Within ML-hybrid DFT (HSE06), the point defect La_Ba in orthorhombic AgYBaTe3 (space group Cmcm) (remark: further charges may be stable) is found to have a transition level above valence band (+1/0) of 1.33 eV. The point defect V_Si in orthorhombic SnMg2SiN4 (space group Pmn21) was studied in ML-r2SCAN with HSE06 band edges (remark: further charges may be stable), where its transition level above valence band (+1/0) equals 1.96 eV. The point defect Si_Al in tetragonal Al2SiS (space group I-42d) was studied in ML-hybrid DFT (HSE06) (remark: further charges may be stable), where its transition level above valence band (+1/0) equals 1.67 eV. The point defect Te_Sb in cubic PtDySb (space group F-43m) was studied in ML-hybrid DFT (HSE06) (remark: further charges may be stable; 4f levels left out), where its transition level above valence band (+1/0) equals 0.74 eV. Within ML-hybrid DFT (HSE06), the point defect V_N in orthorhombic Sr7GeN6 (space group Pbcn) (remark: further charges may be stable) is found to have a transition level above valence band (+1/0) of 2.20 eV. Interstitial S in CaSO3 (space group P21/m) was studied in ML-hybrid DFT (HSE06) (remark: further charges may be stable), where its transition level above valence band (+1/0) equals 2.31 eV. Au on Cd's site in CdGaPS (space group R3m) was studied in ML-r2SCAN with HSE06 band edges (remark: further charges may be stable), where its transition level above valence band (+1/0) equals 0.19 eV. Within ML-r2SCAN with HSE06 band edges, Hf on Zr's site in La2Zr2O7 (space group Fd-3m) (remark: further charges may be stable) is found to have a transition level above valence band (+1/0) of 0.76 eV. The point defect Nd_Mg in rhombohedral magnesium titanium trioxide (space group R3c) was studied in ML-r2SCAN with HSE06 band edges (remark: further charges may be stable; 4f levels left out), where its transition level above valence band (+1/0) equals 4.37 eV. Within ML-r2SCAN with HSE06 band edges, the point defect V_As in orthorhombic InCa3As3 (space group Pnma) (remark: further charges may be stable) is found to have a transition level above valence band (+1/0) of 1.05 eV. The point defect Mn_Sc in monoclinic scandium sesquiselenide (space group C2/m) was studied in ML-r2SCAN with HSE06 band edges (remark: further charges may be stable), where its transition level above valence band (+1/0) equals 0.29 eV. Ge on Cd's site in Cd2GeSiP4 (space group I-4) was studied in ML-r2SCAN with HSE06 band edges (remark: further charges may be stable), where its transition level above valence band (+1/0) equals 1.12 eV. The point defect K_i in orthorhombic potassium metagermanate (space group P212121) was studied in ML-r2SCAN with HSE06 band edges (remark: further charges may be stable), where its transition level above valence band (+1/0) equals 4.70 eV. The point defect H_i in hexagonal strontium vanadate fluoride (space group P63/m) was studied in ML-hybrid DFT (HSE06) (remark: further charges may be stable), where its transition level above valence band (+1/0) equals 3.81 eV. Within ML-r2SCAN with HSE06 band edges, the point defect Ag_In in trigonal AlInAg2O4 (space group P-3m1) (remark: further charges may be stable) is found to have a transition level above valence band (+1/0) of 0.59 eV. Within ML-hybrid DFT (HSE06), the point defect F_i in orthorhombic barium aluminum pentafluoride (space group P212121) (remark: further charges may be stable) is found to have a transition level above valence band (+1/0) of 1.23 eV. Within ML-r2SCAN with HSE06 band edges, the point defect Cu_Zn in orthorhombic BeZn2O3 (space group Imm2) (remark: further charges may be stable) is found to have a transition level above valence band (+1/0) of 0.73 eV. Within ML-hybrid DFT (HSE06), the point defect F_O in orthorhombic ZnCd3O4 (space group Pmn21) (remark: further charges may be stable) is found to have a transition level above valence band (+1/0) of 1.27 eV. Sn on P's site in RbMgAlP2 (space group P21/c) was studied in ML-r2SCAN+rVV10 with HSE06 band edges (remark: further charges may be stable), where its transition level above valence band (+1/0) equals 0.49 eV. Within ML-r2SCAN with HSE06 band edges, interstitial Sm in SmOH (space group R-3m) (remark: further charges may be stable; 4f levels left out) is found to have a transition level above valence band (+1/0) of 3.59 eV. Y on Cd's site in CdInPSe (space group R3m) was studied in ML-hybrid DFT (HSE06) (remark: further charges may be stable), where its transition level above valence band (+1/0) equals 1.36 eV. Ga-site vanadium in orthorhombic GaY3S6 (space group Cmc21) was studied in ML-hybrid DFT (HSE06) (remark: further charges may be stable), where its transition level above valence band (+1/0) equals 0.85 eV. Si on O's site in Na2W2O7 (space group P-1) was studied in ML-r2SCAN with HSE06 band edges (remark: further charges may be stable), where its transition level above valence band (+1/0) equals 3.60 eV. Within ML-DD-RSH-CAM, the point defect La_Ba in monoclinic SrBa5O6 (space group C2/m) (remark: further charges may be stable) is found to have a transition level above valence band (+1/0) of 4.77 eV.